ML-r²SCAN+rVV10 predicts that non-crystalline Ge–As–Te–S (21 at.% Ge, 20 at.% As, 34 at.% Te and 25 at.% S) (remark: a learned potential made the glass) has a modulus of elasticity of 20 GPa.
ML-r²SCAN+rVV10 predicts that 2L-MnCoTe4 (remark: this method failed a lab check) has an interfacial work of separation of 0.51 J/m^2.
ML-r²SCAN+rVV10 predicts that LaHo3Te6 in P21/m has an isotopically pure average lattice thermal conductivity at 300 K (r2SCAN, BTE) of 1.8 W/(m K).
ML-r²SCAN+U predicts that Bi2RuInO6 in Pc has an electron band mass of 5 m_e.
ML-DFT-HSE06 predicts that tetragonal intermetallic BaNiSn2Al in I4mm has a predicted band gap E_g of 0.0 eV.
ML-HSE06+SOC predicts that In0.5Ga0.5As/AlAs on InP(110) (remark: this method failed a lab check) has a valence-band edge of In0.5Ga0.5As above that of AlAs of 0.4 eV.
ML-DFT-r2SCAN predicts that non-crystalline SiYTiOx (Si:Y:Ti = 61:29:10) (remark: a learned potential made the glass) has a ΔE_f of -3.2 eV/atom.
ML-DFT-r2SCAN gives tetragonal CaFe2As2 (calcium iron arsenide) in I4/mmm (remark: without LO-TO splitting) a highest-frequency Γ mode without LO–TO splitting of 273 cm⁻¹.
ML-DFT-r2SCAN predicts that the (101) tetragonal intermetallic Ba16Ag8Ir3Au surface in P-42m has a specific surface energy of 0.4 J/m^2.
ML-r²SCAN+rVV10 predicts that Al(111) on PdCoO2(01−11) (delafossite structure) (remark: this method failed a lab check) has an ideal work of separation (W_sep) of 3.1 J/m^2.
ML-DFT-r2SCAN predicts that non-crystalline W–Si (54 at.% W and 46 at.% Si) (remark: a learned potential made the glass) has an energy of formation of 0.1 eV/atom.
ML-r²SCAN with HSE06's shift predicts that non-crystalline SiZnOx (Si:Zn = 51:49) (remark: a learned potential made the glass; this method failed a lab check) has a predicted Tauc gap of 4.1 eV.